About these data: all values are estimated by a machine-learned model of the named method and are neither calculated nor measured. Some random noise has been added.

System: Ni at a site normally held by Si and Ta at a site normally held by Si in adjacent positions in the SiGe, ordered as zinc blende (the real alloy is random) lattice; functional: ML-estimated HSE06; binding energy (energy released when two neutral defects form a neutral pair): about 1.7 eV.
Our ML-estimated r2SCAN estimate of the dopant segregation energy for the HfGe/Si(110) heterointerface hosting a single Be atom replacing Si (remark: an idealized interface) is -2.5 eV.
Estimated neutral binding energy (referenced to the two isolated neutral defects, positive if pairing is favoured) for one Ti atom in place of a host Zr atom with substitutional As on the Hf site as its nearest neighbour in HfZrO4 (ML-estimated HSE06): 0.9 eV.
The table lists the ML-estimated HSE06 interstitial-to-cluster binding energy for interstitial Al bound to a vacancy decorated with two In on adjacent substitutional sites in germanium (remark: all defects neutral) as 3.6 eV.
The table lists the ML-estimated r2SCAN dopant segregation energy (best interface site relative to the semiconductor interior, negative if the interface is preferred) for substitutional Zn on the Si site at the interface that SiGe(001) forms with LuSi (remark: an idealized interface) as -1.7 eV.
Question: For the Au(111)/TiN(110) (rock salt structure) interface with a sheet density of 7.3e14 C atoms per cm² (remark: not checked against measurements), what is the film-substrate work of separation (including relaxation, with the impurity remaining on the surface where it is more stable) in ML-estimated r2SCAN? Answer: about 1.21 J/m².
